Estimates for ideal, clean interfaces

Calculations on a Sm$_2$O$_2$S(01$\bar{1}$1) (P$\bar{3}$m1)/Sm$_2$O$_2$Te(102) (I4/mmm) junction with ML-predicted r2SCAN+rVV10 yield a work of separation of 1 J m⁻². With ML-predicted r2SCAN+rVV10, we obtain for P63/mmc MoS2(0001) on I-42m Cu2CdSiTe4(103) a work of separation of 0.3 J m⁻². With ML-predicted r2SCAN+rVV10, we obtain for the HfO$_2$(100) (polar orthorhombic hafnia structure)–Ce(111) interface (remark: this method failed a lab check: a work of adhesion's change between two substrates) a work of separation of 2 J m⁻². Calculations on P63/mmc Sr(0001) on Pm-3n Nb3Ge(110) with ML-predicted r2SCAN+rVV10 yield a work of separation of 2.1 J m⁻². With ML-predicted r2SCAN+rVV10, we obtain for P63/mmc Mg(10-10) on Cmce Ga(100) a work of separation of 1.4 J m⁻². Calculations on a Ba$_3$P$_4$(100) (Fdd2)/SrMg$_2$N$_2$(0001) (P$\bar{3}$m1) junction with ML-predicted r2SCAN+rVV10 yield a work of separation of 0.9 J m⁻². Calculations on a MoSi$_2$(110) (I4/mmm)/Co$_2$FeAl(111) (Fm$\bar{3}$m) junction with ML-predicted r2SCAN+rVV10 yield a work of separation of 4.1 J m⁻². Calculations on a Pd$_4$S(100) (P$\bar{4}$2$_1$c)/Bi$_2$O$_3$(010) (P2$_1$/c) junction with ML-predicted r2SCAN+rVV10 (remark: this method failed a lab check: work of separation) yield a work of separation of 1.1 J m⁻². Calculations on a Cu$_2$SnTe$_3$(121) (Imm2)/ZnSnF$_6$(01$\bar{1}$2) (R$\bar{3}$) junction with ML-predicted r2SCAN+rVV10 (remark: this method failed a lab check: work of separation) yield a work of separation of 0.5 J m⁻². Calculations on a CaZnF$_4$(001) (I4$_1$/a)/AlGa$_3$N$_4$(010) (Cm) [wurtzite (11-20)] junction with ML-predicted r2SCAN+rVV10 yield a work of separation of 2.3 J m⁻². Calculations on a CaO$_2$(001) (I4/mmm)/Zr$_3$GeO$_8$(001) (I$\bar{4}$2m) junction with ML-predicted r2SCAN+rVV10 yield a work of separation of 0.6 J m⁻². With ML-predicted r2SCAN+rVV10, we obtain for a Ni$_2$In$_3$(0001) (P$\bar{3}$m1)/Xe(100) (Fm$\bar{3}$m) junction (remark: this method failed a lab check: work of separation) a work of separation of 0.2 J m⁻².